Output of a DFT surrogate for materials that may not exist (not calculations)

At the ML-DFT-r2SCAN level, a neutral Va_Nb center in hexagonal Sn2Nb3TiY3 [P-62m, #189] (Nb-rich) shows an energy of formation of 1.41 eV.

According to ML-r2SCAN+U, a neutral Va_O center in monoclinic CrSbSe4O12 [P2_1/c, #14] (O-rich) has an energy of formation of 2.34 eV.

According to ML-r2SCAN+rVV10, a neutral Te vacancy in Te27Ir2Pd16Pb3 [P4] (Te-rich) has an energy of formation of 1.55 eV.

At the ML-DFT-r2SCAN level, a neutral Li vacancy in LiCu3HfTe4 [P-43m] (Li-rich) shows an energy of formation of 1.88 eV.